Surrogate-model predictions

Within ML-predicted r2SCAN+rVV10, the LaPd₃(100)/SrRuO₃(010) interface is found to have a work of separation per unit area of 3.5 J m⁻².
Within ML-predicted r2SCAN+rVV10, the LaPt₂(110)/Nb₂GaC(0001) interface is found to have a work of separation per unit area of 4.1 J m⁻².